Rough figures, taken from calculations and perturbed at random

Task: estimate the approximate HSE06 result for the silicon–nitrogen complex ($\mathrm{Si_{C}}$–$\mathrm{N_{C}}$) in carbon (Fd$\bar{3}$m).
Answer: (0/+1) level relative to the valence band maximum 3.42 eV

Task: estimate the approximate HSE06 result for the chlorine–beryllium complex ($\mathrm{Cl_{O}}$–$\mathrm{Be_{Ga}}$) in beta-gallium(III) oxide (C2/m).
Answer: association energy (($\mathrm{Be_{Ga}}$–$\mathrm{Cl_{O}}$)$^{+2}$ from $\mathrm{Be_{Ga}}^{+1}$ + $\mathrm{Cl_{O}}^{+1}$, positive means attraction) 0.59 eV